Estimates, from a fitted model

ML-estimated volume per atom [Å³]
LaHf2B is 22
orthorhombic Mn3P2 (Pnma, #62) is 13.0
rhombohedral MnNbP6 (R-3, #148) is 14.9
BaCu2SiS4 is 21
BH10O3NF4 is 8.7
RbZn6AsS4Se4 is 23
Hg0.87Mg0.13Bi2S4 is 25
Lu0.998Mn0.002SbO4 is 12.1
Ni7B3 is 8.9
SrSc6Al2Co6Sn3 is 18.3
CuMnB2O5 is 9.9
SrGaH4O2F5 is 10.4
Tl2.49Ba2Cu0.51O6 is 16.3
Si4OsO4 is 13.3
Zr2SO6 (C2/m) is 12.8
BaGdLiSe3 is 27
Ca5As3F is 23
Rb6Ta3NbAg10S18 is 26
LiCoBr4 is 26
BaB2Ge2O8 is 12.4
Rb2SnAs2Se9 is 30
BiSbTe2O is 27
GdAg2MoPO8 is 13.6
monoclinic HgC4Ge3H5Cl2 (P2_1/m, #11) is 16.0
Y4CrSn12 is 25
EuCaRhH4 is 13.3
monoclinic SiRuO4 (P2_1/c, #14) is 10.6
Sr2CBr2N2 (C2/m) is 23
Tl3V2I9 is 37
Co1.8Ni0.2Ca2H2Se2O11 is 11.6
Li4C5SN3O is 13.8
K2SmN5O15 is 13.9